Al24V6CoRe2Ge (R3m) | ML-r2SCAN | stiffness coefficient c12: 72 GPa
rhombohedral HgIn3 (R-3m) | ML-r2SCAN | reflectance at 650 nm: 83.3 %
trigonal K4SrMg2Fe2H14 (P-3m1) | ML-r2SCAN shifted to the HSE06 gap | predicted blueshift of the absorption onset from the bandgap: 0.384 eV
monoclinic CrIrCo (C2/c) | ML-r2SCAN | width of the energy range where the principal components of Re ε differ in sign: 0.000 eV
rhombohedral Tm2Ge2S (R-3m) | ML-r2SCAN+rVV10 | stiffness coefficient c13: 53 GPa
orthorhombic Ba6TeS4 (Cmcm) | ML-r2SCAN+rVV10 | phonon free energy at 50 K: 20.3 meV/atom
orthorhombic HoRhGe (Pnma) | ML-r2SCAN | lowest plasma frequency ω_p: 2.59 eV
orthorhombic Na2TlLaI8 (Pmmm) | ML-r2SCAN | c-axis hole mass m_h,c: 2.05 m0
triclinic Ge7H5Cl3O6 (P-1) | ML-r2SCAN+SOC | spin-splitting parameter α of the valence band: 0.0000 eV Å
trigonal Li2PaBr6 (P-31m) | ML-r2SCAN+rVV10 | modulus of elasticity: 25.5 GPa
orthorhombic BaSi2O5(100)/tetragonal Ag4SiO4(111) stack | ML-r2SCAN+rVV10 | smallest cross-interface atomic separation: 2.21 Å
monoclinic Ag2CdGeSe4 (C2/m) | ML-r2SCAN | largest gap in the phonon spectrum: 37 1/cm
NiSi2 on 6H-SiC(0001) | ML-r2SCAN with HSE06 band edges (remark: this method failed a lab check) | hole barrier height: 2.04 eV
hexagonal K2CaSi2O5(CO3) (P6_322) | ML-r2SCAN | energy difference between the first and second conduction bands: 0.94 eV
tetragonal Mn2NiPt9 (P4/mmm) | ML-r2SCAN | formation energy with SOC: -0.35 eV/atom
rhombohedral PdCrF6 (R-3), T = 300 K | ML-r2SCAN+U | lattice thermal conductivity (k_L): 12.1 W/mK